Compound  Space group  Case  Theory  Remark  Result
Ca5Ge3/Si(110)  -  -  ML-r2SCAN  -  interface energy per unit area 0.44 J m⁻²
Cd(0001) on top of Zr-terminated SrZrO3(101)  -  -  ML-r2SCAN+rVV10  this method failed a lab check  W_sep 0.69 J m⁻²
FeNa2GeS4(110)  No. 82  from the bulk band edges  ML-HSE06  -  IP 5.82 eV
ZnCH2  No. 82  -  ML-r2SCAN  -  static dielectric constant ε_0 5.84
ScAs on Si(111), with segregated Au  -  -  ML-r2SCAN  -  interface energy per unit area 0.80 J m⁻²
Ga2S3(001)  No. 12  from the bulk band edges  ML-HSE06  -  IP 6.71 eV
amorphous Ge43As24Se33  -  -  ML-r2SCAN+rVV10  a learned potential made the glass  volumetric mass density 4.83 g/cm³
a-Al0.6Ba0.4O1.3 deposited on GaN  -  -  ML-r2SCAN with hybrid band edges  a learned potential made the glass; this method failed a lab check  electron injection barrier 2.01 eV